Neural-network predictions for possibly hypothetical materials (not first-principles results):

| formula | space group | system | theory | result |
|---|---|---|---|---|
| Pt3LuB(001) slab | P4mm | - | ML-RPBE | adsorption energy of H by RPBE -0.33 eV |
| Ag4AsSe3(33-1) slab | Cc | - | ML-RPBE | adsorption energy of H by RPBE 0.07 eV |
| Sc5Ag | C2/m | (111) surface | ML-DFT (r2SCAN) | adsorption energy of N by r2SCAN -3.63 eV |
| Zn4Th3Si4Ge3(101) slab | I4/mmm | - | ML-RPBE | adsorption energy of H by RPBE -0.34 eV |
| Hf4MnO10(211) slab | I41/a | - | ML-DFT (r2SCAN) | adsorption energy of H by r2SCAN -1.83 eV |
| Cs2NaBiBr6 | Fm-3m | (110) surface | ML-DFT (r2SCAN) | adsorption energy of H by r2SCAN 1.16 eV |
| SbCoB4(001) slab | Pbam | - | an ML model of the study of adsorption in HSE06 (starting from r²SCAN's structures) | adsorption energy of H by HSE06 -0.51 eV |
| TiHf2N(01-12) slab | R-3m | - | ML-DFT (r2SCAN) | adsorption energy of F by r2SCAN -3.07 eV |
| Fe8Mn4Ge3Si(001) slab | Pm | - | ML-RPBE | adsorption energy of S by RPBE -1.90 eV |
| VHf5Te4(001) slab | I4/mmm | - | an ML model of the study of adsorption in HSE06 (starting from r²SCAN+rVV10's structures) | adsorption energy of S by HSE06 0.47 eV |
| YBiSe3(010) slab | Pnma | - | an ML model of the study of adsorption in HSE06+D4 (starting from r²SCAN+rVV10's structures) | adsorption energy of H2O by HSE06+D4 -0.85 eV |
| VC (vanadium carbide) | R-3m | (10-11) surface plane | ML-RPBE | adsorption energy of OOH by RPBE 2.58 eV |
| Ga3Fe2La(110) slab | Cmcm | - | ML-RPBE | adsorption energy of OH by RPBE -1.12 eV |
| V3Zr4N(01-18) slab | R-3m | - | an ML model of the study of adsorption in HSE06+D4 (starting from r²SCAN's structures) | adsorption energy of N by HSE06+D4 -3.38 eV |
| PbNi2Ho2(201) slab | P4/mbm | - | ML-RPBE | adsorption energy of O by RPBE -1.59 eV |
| ZnNiFe(110) slab | I4mm | - | an ML model of the study of adsorption in HSE06 (starting from r²SCAN's structures) | adsorption energy of H by HSE06 -0.61 eV |
| Al3YGe3(10-11) slab | P63mc | - | an ML model of the study of adsorption in HSE06+D4 (starting from r²SCAN's structures) | adsorption energy of H by HSE06+D4 -0.42 eV |
| RhPd2Co2Si6(201) slab | Cmm2 | - | ML-DFT (r2SCAN) | adsorption energy of S by r2SCAN -1.36 eV |
| IrRuAs2(011) slab | P21/m | - | ML-RPBE | adsorption energy of CO by RPBE -1.47 eV |
| AgCuCa2(101) slab | P4/mmm | - | ML-DFT (r2SCAN) | adsorption energy of OH by r2SCAN -2.18 eV |
| TaHfC(010) slab | C2/m | - | ML-RPBE | adsorption energy of H by RPBE -1.12 eV |
| CrAl32Mg17Li2(120) slab | Pccm | - | ML-RPBE | adsorption energy of H by RPBE -0.20 eV |
| Sn2InLa2(10-12) slab | P-31c | - | ML-RPBE | adsorption energy of O by RPBE -1.86 eV |
| Mn2FeSi | F-43m | (210) surface | an ML model of the study of adsorption in HSE06 (starting from r²SCAN+rVV10's structures) | adsorption energy of H by HSE06 -0.84 eV |
| InSn(10-10) slab | P63/mmc | - | an ML model of the study of adsorption in HSE06+D4 (starting from r²SCAN's structures) | adsorption energy of S by HSE06+D4 -0.40 eV |
| LaH6O8 | Fm-3m | (111) surface | ML-DFT (r2SCAN) | adsorption energy of OH by r2SCAN 1.15 eV |
| Pd6Al5 | C2/m | (023) surface | ML-DFT (r2SCAN) | adsorption energy of H by r2SCAN -0.34 eV |
| Rh3Fe3Si2(11-1) slab | P-1 | - | ML-RPBE | adsorption energy of O by RPBE -0.23 eV |
| MnSe2O5 | C2/c | (100) surface | ML-RPBE | adsorption energy of H by RPBE 0.61 eV |
| ZrGeZn4(001) slab | Pmma | - | an ML model of the study of adsorption in HSE06 (starting from r²SCAN's structures) | adsorption energy of S by HSE06 -1.79 eV |
| ordered Ag2Te0.5S2.5(101) slab | I4/m | - | ML-RPBE | adsorption energy of N by RPBE 1.69 eV |
| GaNi3B(111) slab | Pm-3m | - | ML-RPBE | adsorption energy of C by RPBE 2.36 eV |